Task: estimate the ML-r2SCAN with HSE06 band edges result for the O self-interstitial in Mg₃SrO₁₂ in No. 8 (under the most favorable growth conditions for the defect) (remark: further charges may be stable).
Answer: formation energy E_f of the defect with charge +2 for a Fermi level at the top of the valence band 1.03 eV

Q: What does ML-r2SCAN with HSE06 band edges give for Cr on Ge's site in CaGe4O9 in C2 (in the growth that favours it most) (remark: further charges may be stable)?
A: The formation energy E_f of the defect with charge +2 for a Fermi level at the top of the valence band is -3.64 eV.

Task: estimate the ML-r2SCAN+rVV10 with HSE06 band edges result for a Se antisite on the S site in Mg₂HgSeS₂ in No. 36 (under the most favorable growth conditions for the defect) (remark: further charges may be stable).
Answer: formation energy E_f of the defect with charge +2 for a Fermi level at the top of the valence band 0.25 eV

Q: What does ML-r2SCAN with HSE06 band edges give for a Ni dopant on a Sn site in SnSr₂ in No. 62 (under the most favorable growth conditions for the defect) (remark: further charges may be stable)?
A: The formation energy E_f of the defect with charge +2 for a Fermi level at the top of the valence band is 1.74 eV.